Estimates for ideal, clean interfaces

Ga₂AsP (112) [zincblende (110)] on a rhombohedral LaAlO₃ (011̄2) substrate was studied in surrogate r2SCAN+rVV10, where its work of separation equals 1.3 J/m².